Surrogate-model predictions

{"formula": "Fm-3m Rh(100) on P4/mmm NbRu(110)", "xc": "ML-predicted r2SCAN+rVV10", "work of separation per unit area [J m⁻²]": 6.2}
{"formula": "ScSe(100) grown on YNi2(100)", "xc": "ML-predicted r2SCAN+rVV10", "work of separation per unit area [J m⁻²]": 1.88}
{"formula": "NiSb(0001) grown on ZnSe(111)B", "xc": "ML-predicted r2SCAN+rVV10", "remark": "this method failed a lab check: work of separation", "work of separation per unit area [J m⁻²]": 2.23}
{"formula": "Nb2O5(110)–Nb(110) interface", "xc": "ML-predicted r2SCAN+rVV10", "remark": "this method failed a lab check: a work of adhesion's change between two substrates", "interface separation energy [J m⁻²]": 2.57}
{"formula": "Pt2B(0001) grown on WSi2(101)", "xc": "ML-predicted r2SCAN+rVV10", "work of separation per unit area [J m⁻²]": 3.89}
{"formula": "R-3m RbNdSe2(0001) on Fm-3m BaF2(110)", "xc": "ML-predicted r2SCAN+rVV10", "work of separation per unit area [J m⁻²]": 0.3}
{"formula": "VIr3(100) grown on Ru2Si(001)", "xc": "ML-predicted r2SCAN+rVV10", "work of separation per unit area [J m⁻²]": 5.42}
{"formula": "I-42d CuAlS2(101) on P21/m HfSe3(001)", "xc": "ML-predicted r2SCAN+rVV10", "work of separation per unit area [J m⁻²]": 0.28}
{"formula": "I4/mmm Pt2Si(100) on R-3 BaSnF6(01-12)", "xc": "ML-predicted r2SCAN+rVV10", "remark": "this method failed a lab check: work of separation", "work of separation per unit area [J m⁻²]": 0.52}
{"formula": "W2C(111)–Ta(110) interface", "xc": "ML-predicted r2SCAN+rVV10", "remark": "this method has passed no lab check, and failed one on pairs that react", "interface separation energy [J m⁻²]": 4.57}
{"formula": "NiSi2(110)–Ca(001) interface", "xc": "ML-predicted r2SCAN+rVV10", "remark": "this method has passed no lab check, and failed one on pairs that react", "interface separation energy [J m⁻²]": 2.19}
{"formula": "TbZn(110) grown on GdNbO4(010)", "xc": "ML-predicted r2SCAN+rVV10", "remark": "this method failed a lab check: work of separation", "work of separation per unit area [J m⁻²]": 1.4}